Formula  Symmetry  Functional  Remark  Result
Sn3Se4(0001) surface  No. 166  ML-RPBE  -  adsorption energy of CO by RPBE 0.02 eV
CaZnTeSe  R3m  ML-r2SCAN+rVV10  -  shear modulus 8.7 GPa
Fm-3m NdSe (100) on Pm-3m SrZrO3 (100), lattice match 2  -  ML-r2SCAN+rVV10 with HSE06 band edges  this method failed a lab check; 4f levels left out  electron barrier 0.31 eV
YMgRu2  No. 166  ML-r²SCAN  -  plasma frequency 3.37 eV
a-As17Ge21Se28Te34  -  ML-r2SCAN with HSE06's shift  a learned potential made the glass; this method failed a lab check  predicted Tauc gap 0.92 eV
Y4CuGeTe3(100) surface  No. 38  ML-r2SCAN+rVV10  -  work function 3.66 eV
SrCaPd4In2  No. 187  ML-r²SCAN  -  energy of formation -0.68 eV/atom
monolayer GeS on Ir(100)  -  ML-r2SCAN+rVV10 with HSE06 band edges  this method failed a lab check  electron barrier 0.86 eV